ML estimates for possibly hypothetical materials (not first-principles results):

[ML-r²SCAN+U] rhombohedral PtFeHf(PO₄)₃ (R3c) (remark: without LO-TO splitting): highest zone-center phonon frequency = 1243 cm⁻¹
[ML-DFT-r2SCAN] orthorhombic TlSc₄Se₃ (Pmm2) (remark: without LO-TO splitting): highest zone-center phonon frequency = 253 cm⁻¹
[ML-DFT-r2SCAN] LaMnAsS (P4/nmm) (remark: without LO-TO splitting): highest zone-center phonon frequency = 294 cm⁻¹
[ML-r²SCAN+U] orthorhombic MgV₂O₄ (C222₁) (remark: without LO-TO splitting): highest zone-center phonon frequency = 680 cm⁻¹